ML estimates for real and hypothetical materials (not simulated directly).

ML-r2SCAN+rVV10 gives H31C28SN5O7 (space group P-1) an estimated bandgap of 2.1 eV.

ML-r2SCAN+rVV10 predicts that Ti2Cd2InNi3As9 (space group P4/nmm) has an estimated bandgap of 0.0 eV.

ML-r2SCAN predicts that Zr2Ga21CoCu10 (space group P4mm) has an estimated bandgap of 0.0 eV.

ML-r2SCAN+U gives Ba2Sr6Ge5Ru3O24 (space group P4/mmm) an estimated bandgap of 0.0 eV.

ML-r2SCANh gives Ca4La4Y4HfZr3O24 (space group Pba2) an estimated bandgap of 5.2 eV.

ML-r2SCAN+rVV10 predicts that CH6N8O5 (space group P21/m) has an estimated bandgap of 3.3 eV.

ML-r2SCAN gives Al2SeSCl2 (space group P-1) an estimated bandgap of 3.9 eV.

ML-r2SCAN gives ScMgHg3 (space group Cmcm) an estimated bandgap of 0.0 eV.